Estimated by a model fitted to DFT

surrogate r²SCAN+rVV10 gives a cubic Th3P4(110)/cubic KCl(110) junction a separation work of 0.54 J m⁻².

surrogate r²SCAN+rVV10 predicts that Ni(001) on Ti-ended Ti5Si3(0001) (Mn5Si3 structure) (remark: this method has passed no lab check, and failed one on pairs that react) has an ideal work of separation (W_sep) of 4.77 J m⁻².

surrogate r²SCAN+rVV10 gives a tetragonal TiAl(001)/orthorhombic Ti3B4(001) junction a separation work of 3.51 J m⁻².

surrogate r²SCAN+rVV10 gives R-3m LiPb(11-20) on Pnma SrCaSn(100) (remark: this method failed a lab check: work of separation) a separation work of 0.84 J m⁻².

surrogate r²SCAN+rVV10 gives a cubic Pd13Te3(111)/rhombohedral Bi2Te2Se(0001) junction (remark: this method failed a lab check: work of separation) a separation work of 1.47 J m⁻².

surrogate r²SCAN+rVV10 predicts that Fm-3m Pt(111) on Cmcm HfSi2(010) has a separation work of 4.93 J m⁻².

surrogate r²SCAN+rVV10 predicts that an orthorhombic Sn2S3(001)/zinc-blende BN(100) junction has a separation work of 0.96 J m⁻².

surrogate r²SCAN+rVV10 predicts that P4/nmm WO3(001) on Fm-3m YN(100) has a separation work of 0.92 J m⁻².

surrogate r²SCAN+rVV10 gives an orthorhombic Ti6Ge5(010)/L12 NbRh3(100) junction a separation work of 4.22 J m⁻².

surrogate r²SCAN+rVV10 predicts that a cubic MgAl2O4(110)/cubic PtP2(110) junction has a separation work of 1.34 J m⁻².

surrogate r²SCAN+rVV10 predicts that R-3m B13C2(0001) on R-3m Sr3P2O8(0001) (remark: this method failed a lab check: work of separation) has a separation work of 1.13 J m⁻².

surrogate r²SCAN+rVV10 predicts that a FeB-type ZrGe(001)/orthorhombic ZrPtGe(001) junction has a separation work of 2.94 J m⁻².

surrogate r²SCAN+rVV10 predicts that Pm-3m TmIn3(111) on C2/c Nb2O5(100) (remark: this method failed a lab check: work of separation) has a separation work of 1.12 J m⁻².

surrogate r²SCAN+rVV10 gives I4/mmm Pt2Si(112) on Cmce CoGe2(201) a separation work of 2.6 J m⁻².

surrogate r²SCAN+rVV10 gives a hcp Er(10-10)/orthorhombic FeB(110) junction a separation work of 3.52 J m⁻².

surrogate r²SCAN+rVV10 predicts that a cubic HoTl(111)/orthorhombic Fe3C(010) junction has a separation work of 3.09 J m⁻².

surrogate r²SCAN+rVV10 gives a tetragonal AgGaS2(101)/cubic CdS(100) junction a separation work of 0.92 J m⁻².

surrogate r²SCAN+rVV10 predicts that an orthorhombic WP2(010)/tetragonal Ba4As2O(101) junction (remark: this method failed a lab check: work of separation) has a separation work of 1.04 J m⁻².

surrogate r²SCAN+rVV10 predicts that a tetragonal PrOI(001)/cubic RuS2(100) junction has a separation work of 0.49 J m⁻².

surrogate r²SCAN+rVV10 gives a cubic AuZn(100)/hexagonal LiO(10-10) junction (remark: this method failed a lab check: work of separation) a separation work of 3.03 J m⁻².

surrogate r²SCAN+rVV10 gives Pb(001) deposited on rock salt-structured LiCl(110) (remark: this method failed a lab check: a work of adhesion's change between two substrates) an ideal work of separation (W_sep) of 0.27 J m⁻².

surrogate r²SCAN+rVV10 gives an orthorhombic IrSi(101)/orthorhombic KO(111) junction (remark: this method failed a lab check: work of separation) a separation work of 0.7 J m⁻².

surrogate r²SCAN+rVV10 gives a hexagonal NbB2(10-11)/trigonal Mg3Sb2(0001) junction (remark: this method failed a lab check: work of separation) a separation work of 1.41 J m⁻².

surrogate r²SCAN+rVV10 gives a cubic TiIr3(111)/MAX-phase Ti2GaN(0001) junction a separation work of 6 J m⁻².

surrogate r²SCAN+rVV10 gives a cubic LaSn3(111)/cubic Co2MnSi(111) junction a separation work of 2.97 J m⁻².

surrogate r²SCAN+rVV10 gives a hexagonal NiAs(10-10)/tetragonal PtS(101) junction (remark: this method failed a lab check: work of separation) a separation work of 1.2 J m⁻².

surrogate r²SCAN+rVV10 predicts that P63/mmc Mg(0001) on Fm-3m GdSb(100) has a separation work of 1.2 J m⁻².

surrogate r²SCAN+rVV10 predicts that Ti(0001) deposited on fluorite-structured SrF2(110) (remark: this method failed a lab check: a work of adhesion's change between two substrates) has an ideal work of separation (W_sep) of 0.87 J m⁻².

surrogate r²SCAN+rVV10 predicts that a tetragonal Zr2Ni(101)/orthorhombic Sr2PdO3(001) junction (remark: this method failed a lab check: work of separation) has a separation work of 2.02 J m⁻².

surrogate r²SCAN+rVV10 gives a rhombohedral Ti2O3(01-12)/MgCu2-type YPt2(110) junction a separation work of 2.14 J m⁻².

surrogate r²SCAN+rVV10 gives Fm-3m SnTe(100) on Pm-3m BaSnO3(110) a separation work of 0.94 J m⁻².

surrogate r²SCAN+rVV10 gives a cubic V3Sn(111)/pyrochlore Bi2Ir2O7(111) junction a separation work of 4.17 J m⁻².